Machine-learning estimates, not calculations

When a hexagonal BaAg5(11-21)/orthorhombic AlGaN2(100) [wurtzite (11-20)] stack is calculated with ML-estimated r²SCAN+rVV10 (remark: this method failed a lab check: work of separation), the interfacial work of separation is 1.3 J m-2.

When the interface between Cu(111) and Li2O(110) is calculated with ML-estimated r²SCAN+rVV10 (remark: this method failed a lab check: a work of adhesion's change between two substrates), the interfacial work of separation is 1.19 J m-2.

We ran ML-estimated r²SCAN+rVV10 on a hexagonal Ru(10-11)/tetragonal LaCuOS(101) stack (remark: this method failed a lab check: work of separation) and found that its interfacial work of separation is 2.09 J m-2.

When an orthorhombic Bi2TeO5(100)/stannite Ag2ZnSnS4(001) stack is calculated with ML-estimated r²SCAN+rVV10, the interfacial work of separation is 0.46 J m-2.

When P63/mmc Ti3AlC2(0001) on R-3c Al2O3(0001) is calculated with ML-estimated r²SCAN+rVV10 (remark: this method failed a lab check: work of separation), the interfacial work of separation is 2.1 J m-2.

When an orthorhombic Sr2PdO3(001)/cubic Li2S(111) stack is calculated with ML-estimated r²SCAN+rVV10, the interfacial work of separation is 0.92 J m-2.

When a tetragonal CoSn2(100)/monoclinic MgWO4(010) stack is calculated with ML-estimated r²SCAN+rVV10 (remark: this method failed a lab check: work of separation), the interfacial work of separation is 0.34 J m-2.

We ran ML-estimated r²SCAN+rVV10 on Fe(110) on Li2CO3(001) (zabuyelite structure) (remark: this method failed a lab check: a work of adhesion's change between two substrates) and found that its interfacial work of separation is 0.56 J m-2.

When a tetragonal WSi2(001)/trigonal Se(10-10) stack is calculated with ML-estimated r²SCAN+rVV10 (remark: this method failed a lab check: work of separation), the interfacial work of separation is 1.32 J m-2.

We ran ML-estimated r²SCAN+rVV10 on a tetragonal ZrH2(112)/cubic Mg2Sn(111) stack (remark: this method failed a lab check: work of separation) and found that its interfacial work of separation is 1.51 J m-2.

We ran ML-estimated r²SCAN+rVV10 on Fm-3m PrH2(111) on Fm-3m CoSi2(110) and found that its interfacial work of separation is 2.3 J m-2.

We ran ML-estimated r²SCAN+rVV10 on Pm-3m HoRh(100) on Fm-3m RbBr(110) (remark: this method failed a lab check: work of separation) and found that its interfacial work of separation is 0.58 J m-2.

When a hexagonal Zr(10-11)/orthorhombic SrHfO3(001) stack is calculated with ML-estimated r²SCAN+rVV10 (remark: this method failed a lab check: work of separation), the interfacial work of separation is 2.17 J m-2.

When a L12 Ni3Si(100)/orthorhombic PdGe(111) stack is calculated with ML-estimated r²SCAN+rVV10, the interfacial work of separation is 3.93 J m-2.

We ran ML-estimated r²SCAN+rVV10 on a δ-NbN(100)/orthorhombic ZrGe2(001) stack and found that its interfacial work of separation is 1.91 J m-2.

We ran ML-estimated r²SCAN+rVV10 on the interface between Nb(110) and TaN-terminated Ta2N(11−21) (remark: this method has passed no lab check, and failed one on pairs that react) and found that its interfacial work of separation is 4.24 J m-2.

When Fm-3m Cu(100) on Pm-3m NdCd(110) is calculated with ML-estimated r²SCAN+rVV10, the interfacial work of separation is 2.53 J m-2.

When P42/mnm RuO2(110) on Im-3m Nb(110) is calculated with ML-estimated r²SCAN+rVV10, the interfacial work of separation is 4.74 J m-2.

When a tetragonal W5Si3(110)/hexagonal Nb4AlC3(0001) stack is calculated with ML-estimated r²SCAN+rVV10, the interfacial work of separation is 4.59 J m-2.

We ran ML-estimated r²SCAN+rVV10 on a cubic LaS(100)/tetragonal AgInS2(110) stack (remark: this method failed a lab check: work of separation) and found that its interfacial work of separation is 1.38 J m-2.

We ran ML-estimated r²SCAN+rVV10 on a trigonal HfTe2(0001)/tetragonal SrMoO4(101) stack (remark: this method failed a lab check: work of separation) and found that its interfacial work of separation is 0.3 J m-2.

When a cubic YH2(111)/rhombohedral Bi4Se3(0001) stack is calculated with ML-estimated r²SCAN+rVV10, the interfacial work of separation is 1.43 J m-2.

When Cmcm HfSi2(010) on Fd-3m Ge(100) is calculated with ML-estimated r²SCAN+rVV10 (remark: this method failed a lab check: work of separation), the interfacial work of separation is 2.31 J m-2.

When an α-Pt2Si(112)/bcc Na(100) stack is calculated with ML-estimated r²SCAN+rVV10, the interfacial work of separation is 1.96 J m-2.

We ran ML-estimated r²SCAN+rVV10 on the interface between TiAl(101) and NbN(110) (remark: this method has passed no lab check, and failed one on pairs that react) and found that its interfacial work of separation is 3.58 J m-2.

We ran ML-estimated r²SCAN+rVV10 on a hexagonal HfB2(10-11)/cubic TmAu(111) stack and found that its interfacial work of separation is 2.84 J m-2.

We ran ML-estimated r²SCAN+rVV10 on a body-centered tetragonal In(101)/monoclinic BiO2(100) stack (remark: this method failed a lab check: work of separation) and found that its interfacial work of separation is 1.92 J m-2.

We ran ML-estimated r²SCAN+rVV10 on P63/mmc ScAl3C3(0001) on P42/mnm MgF2(110) and found that its interfacial work of separation is 1.08 J m-2.

We ran ML-estimated r²SCAN+rVV10 on a L10 NbIr(110)/fluorite-type RaF2(111) stack (remark: this method failed a lab check: work of separation) and found that its interfacial work of separation is 1.16 J m-2.

We ran ML-estimated r²SCAN+rVV10 on a cubic DyH2(111)/fcc Ag(110) stack and found that its interfacial work of separation is 1.7 J m-2.

We ran ML-estimated r²SCAN+rVV10 on Cmcm V2B3(010) on P4/nmm SrHCl(001) (remark: this method failed a lab check: work of separation) and found that its interfacial work of separation is 0.87 J m-2.

We ran ML-estimated r²SCAN+rVV10 on a bcc W(110)/rhombohedral LaCuO3(10-14) stack and found that its interfacial work of separation is 4.59 J m-2.